{"compound": "Sr₅Nb₄O₁₅", "space_group": "P3̄m1, #164", "method": "ML-r2SCAN meta-GGA", "direction-averaged coefficient of linear thermal expansion (CLTE) at room temperature [×10⁻⁶ K⁻¹]": 13.2}
{"compound": "La₃InS₆", "space_group": "Amm2, #38", "method": "ML-r2SCAN+rVV10", "B0 [GPa]": 67}
{"compound": "a-SiMgON (26.6 at.% Si, 15.6 at.% Mg, 35.8 at.% O and 22 at.% N)", "method": "ML-HSE06 hybrid DFT", "remark": "a learned potential made the glass", "estimated band gap Eg including band-tail states [eV]": 4.21}
{"compound": "calcium titanate (001) covered by chromium aluminum carbide (101̄0)", "method": "ML-r2SCAN+rVV10 with HSE06 band edges", "remark": "this method failed a lab check", "electron injection barrier [eV]": 0.22}
{"compound": "Cs₃NbSe₄", "space_group": "P1, #1", "method": "ML-HSE06 hybrid DFT", "estimated band gap [eV]": 2.77}
{"compound": "Mg₂HfRu₂Ag", "space_group": "P4/mmm, #123", "method": "ML-r2SCAN meta-GGA", "electron-phonon resistivity at 300 K [μΩ cm]": 8.6}
{"compound": "a-Zr-B-N (26 at.% B and 13 at.% N, balance Zr)", "method": "ML-r2SCAN meta-GGA", "remark": "a learned potential made the glass", "density [g/cm³]": 6.18}
{"compound": "Hf₂ON₂ (401) surface", "space_group": "C2/m, #12", "method": "ML-r2SCAN meta-GGA", "specific surface energy [J/m^2]": 1.38}
{"compound": "ZrPdPtIn", "space_group": "F4̄3m, #216", "method": "ML-r2SCAN meta-GGA", "estimated band gap [eV]": 0.00}
{"compound": "BiMg3O5", "space_group": "Pnnm", "system": "Bi on O's site", "method": "ML-HSE06 hybrid DFT", "remark": "further charges may be stable", "(+1/0) charge transition level above the VBM [eV]": 1.40}
{"compound": "Ge₈Li₆O₅Zn", "space_group": "Pca2₁, #29", "method": "ML-r2SCAN+rVV10", "hole effective mass [m_0]": 0.57}
{"compound": "CuSe", "space_group": "Fm3̄m, #225", "method": "ML-HSE06 hybrid DFT", "estimated band gap [eV]": 0.00}